Surrogate-model predictions for real and hypothetical materials

Within ML-r²SCAN, B2DyIr3 (P6/mmm) is found to have a density of states at the Fermi level of 0.291 per eV per atom. Te2As3Se2 (Pmmm) was studied in ML-optB86b-vdW, where its density of states at the Fermi level equals 0.373 per eV per atom.